Machine-learning estimates, not calculations

Task: estimate the ML-r2SCAN+rVV10 result for I4/mmm In(110) on P63/mmc Tc(10-10).
Answer: work of separation W_sep 2.78 J m⁻²

Task: estimate the ML-r2SCAN+rVV10 result for SnSe (100) [Pnma]/rhombohedral CuGaO2 (01-12).
Answer: work of separation W_sep 0.51 J m⁻²

Task: estimate the ML-r2SCAN+rVV10 result for the B-terminated NbB2 (0001) (aluminium diboride structure)–Ba (110) interface (remark: this method has passed no lab check, and failed one on pairs that react).
Answer: work of separation W_sep 2.76 J m⁻²

Q: What does ML-r2SCAN+rVV10 give for tetragonal BiOF (001)/monoclinic SrSiO3 (11-1)?
A: The work of separation W_sep is 0.48 J m⁻².

Task: estimate the ML-r2SCAN+rVV10 result for hexagonal NbN (10-11)/413 MAX phase AlTi4N3 (0001).
Answer: work of separation W_sep 4.02 J m⁻²

Task: estimate the ML-r2SCAN+rVV10 result for tetragonal Hf2Si (101)/monoclinic Ta2O5 (110) (remark: this method failed a lab check: work of separation).
Answer: work of separation W_sep 2.08 J m⁻²

Task: estimate the ML-r2SCAN+rVV10 result for cementite-type Cr3C (011)/rhombohedral perovskite LaCuO3 (11-20).
Answer: work of separation W_sep 5.46 J m⁻²

Task: estimate the ML-r2SCAN+rVV10 result for Ni(111) on Ru-ended RuSi(111) (caesium chloride structure) (remark: this method has passed no lab check, and failed one on pairs that react).
Answer: work of separation W_sep 3.71 J m⁻²